Ti3ZnSi5 in P-62m was studied in ML-r2SCAN, where its real permittivity ε′ at 633 nm equals 6.